Estimates for ideal, clean interfaces

| formula | method | ideal work of separation [J m⁻²] |
|---|---|---|
| TaAs (001) with a RuO2 (100) overlayer | surrogate r2SCAN+rVV10 | 4.67 |